Crystal & Space group & System & Method & Remark & Result \\
\hline
Al3Sn & P4/mmm & - & ML-r2SCAN meta-GGA & - & predicted electronic band gap 0.0 eV \\
KTmLu2CBr6 & P-3m1, #164 & - & ML-r2SCAN and r2SCAN+rVV10 & - & static k value 9 \\
monolayer MoTe2 on NbS2 & - & - & ML-r2SCAN+rVV10 with HSE06 band edges & this method failed a lab check & Schottky barrier to the conduction band 1.4 eV \\
film of W3Re on a-HfSiO4 & - & - & ML-r2SCAN meta-GGA & a learned potential made the glass & unrelaxed work of separation 1.8 J m-2 \\
ordered Hf0.5Ti0.5O2 & I41/a, #88 & niobium replacing hafnium & ML-r2SCAN with HSE06 band edges & further charges may be stable & ε(+/0) − Ev 3.5 eV \\
tantalum diantimonide & P6422, #181 & V_Sb migration, path: the easiest & ML-r2SCAN on a learned potential's paths & - & diffusion barrier 0.8 eV \\
Ti5Cu4B8 (100) & Immm, #71 & - & ML-DFT (PBEsol) & - & work function Φ 4.4 eV \\
Cu2SiO4 & P-1, #2 & - & ML-r2SCAN meta-GGA & - & average linear thermal expansion coefficient at 300 K 8 ppm/°C \\